Estimated by a model fitted to DFT

* B2 YAg(110) with a tetragonal Ir3Si(001) overlayer: surrogate r²SCAN+rVV10 work of separation 4.27 J/m²
* Fm-3m CdO(100) on Fm-3m Cs2TeCl6(100): surrogate r²SCAN+rVV10 work of separation 0.22 J/m²
* cubic In2O3(100) with a cubic LaN(100) overlayer: surrogate r²SCAN+rVV10 work of separation 2.05 J/m²
* C2/m NbAs2(001) on Fddd TiGe2(001): surrogate r²SCAN+rVV10 work of separation 2.84 J/m²
* rhombohedral Ti5Al2C3(0001) with an orthorhombic SrSn(001) overlayer: surrogate r²SCAN+rVV10 work of separation 2.01 J/m²
* orthorhombic InBr(010) with a cubic HoTl(100) overlayer: surrogate r²SCAN+rVV10 (remark: this method failed a lab check: work of separation) work of separation 1.66 J/m²
* cubic CaTe(100) with a C15 LuIr2(111) overlayer: surrogate r²SCAN+rVV10 (remark: this method failed a lab check: work of separation) work of separation 1.63 J/m²
* tetragonal ZnF2(100) with a hexagonal Zr5Si3(10-10) overlayer: surrogate r²SCAN+rVV10 (remark: this method failed a lab check: work of separation) work of separation 2.93 J/m²